Estimates, from a fitted model

For each compound: ML-estimated surface electron affinity [eV]; ML-estimated modulus of compression [GPa]; ML-estimated band gap [eV]
Zn1.09Sn0.91N2 4.40, 138, 1.39
CaH5N2SnBr3 2.69, 16.8, 3.15
AgH 3.40, 55, 2.02
GeSb2H16C6F2 2.34, 8.4, 4.06
CeNaGeSe4 3.95, 31.3, 2.02
Sn2H6NCl3O3 3.43, 17.8, 3.73
Fe4Ba5O11 1.53, 101, 2.36
PbAg2HfS4 3.81, 53, 1.44